{"formula": "Ag2S (silver sulfide)", "sg": "Fm-3m, #225", "case": "migration of the Ag interstitial, ion charge: 1, path: the easiest", "xc": "ML-HSE06 on a learned potential's paths", "migration barrier E_m [eV]": 0.05}
{"formula": "amorphous Sn66In26Zn8 oxide", "xc": "ML-r2SCAN+rVV10", "remark": "a learned potential made the glass", "gravimetric density [g/cm³]": 6.62}
{"formula": "aluminum arsenide/In0.25Al0.375Ga0.375As0.75P0.25 heterostructure, strained to GaAs (001)", "xc": "ML-HSE06+SOC", "remark": "this method failed a lab check", "CBO (second layer − the first layer) [eV]": 0.15}
{"formula": "NiV2O4 (nickel vanadium oxide)", "sg": "R3c, #161", "xc": "ML-HSE06", "electronic dielectric constant": 5.58}
{"formula": "magnesium(10-10) contact to zirconium disulfide monolayer", "xc": "ML-r2SCAN+rVV10", "energy per unit area to separate the interface into unrelaxed slabs [J/m²]": 1.13}
{"formula": "tetragonal silver aluminum sulfide (101)/half-Heusler YNiSb(110) junction", "xc": "ML-r2SCAN+rVV10 with HSE06 band edges", "VBO (film − the substrate) [eV]": -1.76}
{"formula": "rhombohedral thallium bismuth sulfide (0001)/cubic germanium(111) junction", "xc": "ML-r2SCAN+rVV10 with HSE06 band edges", "VBO (film − the substrate) [eV]": -0.38}
{"formula": "Hf2AsB(10-10) surface", "sg": "P63/mmc, #194", "xc": "ML-PBEsol", "electron work function [eV]": 4.38}
{"formula": "MgPd/H-terminated diamond(111) contact", "xc": "ML-r2SCAN", "interfacial energy σ [J/m²]": 0.07}
{"formula": "P63/mmc K3Bi(0001) on P63/m Ba4Ta2O9(10-12)", "xc": "ML-r2SCAN+rVV10 with HSE06 band edges", "VBO (film − the substrate) [eV]": 3.42}
{"formula": "YMg4Ni5 intermetallic", "sg": "P4/mmm, #123", "xc": "ML-r2SCAN", "ΔH_f [eV per atom]": -0.14}
{"formula": "SmPt2B2 (samarium platinum boride)", "sg": "C2/c, #15", "xc": "ML-r2SCAN", "shear elastic modulus [GPa]": 50}
{"formula": "Cs2BeSe2", "sg": "Pm", "case": "(11-1) surface", "xc": "ML-r2SCAN+rVV10", "surface formation energy [J/m²]": 0.25}
{"formula": "Ta6Ti3VIr6Pt2", "sg": "P-3m1, #164", "xc": "ML-r2SCAN", "bulk modulus [GPa]": 258}
{"formula": "V4TcRu", "sg": "Cmmm", "case": "(221) surface", "xc": "ML-r2SCAN", "electron work function [eV]": 4.29}
{"formula": "amorphous Ge4Se74Sn22", "xc": "ML-r2SCAN+rVV10", "remark": "a learned potential made the glass", "Young's modulus of elasticity [GPa]": 18.0}